These calculated values have been blurred a little, so none is exact

monoclinic HfO2 (space group P21/c), interstitial F next to interstitial H by approximate DFT-HSE06 (remark: F_i–H_i can rearrange into a lower defect; the host may rearrange around F_i(0); F_i can rearrange into a lower defect) -> Eb ((F_i–H_i)^{+1} from F_i^{0} + H_i^{+1}, > 0 is attractive) 0.49 eV